Surrogate-model predictions

the body-centered tetragonal In(001)/L12 NbIr3(110) interface was studied in ML-estimated r2SCAN+rVV10, where its work of separation equals 3.7 J/m^2.